- lanthanum scandate/strontium stannate heterojunction, strained to SrTiO3 (001): an ML model of a dielectric-dependent hybrid + spin-orbit coupling (remark: this method failed a lab check) hole barrier from the first layer into the second 0.8 eV
- Mg2TiPtS6 in Cm: ML-r²SCAN and r²SCAN+rVV10 static dielectric constant 23
- Ca2LaMg9 in R-3m: ML-PBEsol + spin-orbit coupling resistivity at 300 K 31 μΩ cm
- rhenium(10-10)/single-layer bismuth oxybromide: ML-r²SCAN+rVV10 unrelaxed work of separation 0.6 J/m²
- lanthanum scandate (100) covered by copper(111): ML-r²SCAN+rVV10 with HSE06 band edges electron barrier 2.4 eV
- Li5PSe4F2 in Amm2, #38, (100) facet: ML-r²SCAN surface energy 0.3 J/m²
- Mg2ZrPd2 in Cmmm, #65: ML-r²SCAN shear modulus 34 GPa
- Tl5CSe6O3 in P-1, #2, (111) facet: ML-r²SCAN+rVV10 surface energy 0.3 J/m²
- fcc Pd, single silver impurity atom: ML-r²SCAN heat of solution from its element 0.0 eV
- ZrGe2 on CdSe(000-1): ML-r²SCAN with HSE06 band edges (remark: this method failed a lab check) electron barrier 0.1 eV
- Ca5In2S8 in P42/m, #84: ML-r²SCAN bulk modulus 47 GPa
- Mo12Cd3C11 in P-6m2, #187: ML-r²SCAN shear modulus 143 GPa
- amorphous Al16.8Nb12.4Sr7.3O63.5: ML-r²SCAN+rVV10 (remark: a learned potential made the glass) density 4.0 g/cm³
- amorphous Si30.2Sr10.6O35.5N23.7: ML-r²SCAN (remark: a learned potential made the glass) formation energy -2.2 eV/atom
- Y2Mo3O12 in Pba2, #32, tin atom occupying a molybdenum lattice site: an ML model of the study of a defect (r²SCAN, against HSE06's band edges) (remark: further charges may be stable) defect's formation energy in mid-gap, under the growth that favours it 4.7 eV
- Rb3HgF6 in P21/c, #14, (10-1) facet: ML-r²SCAN surface energy 0.2 J/m²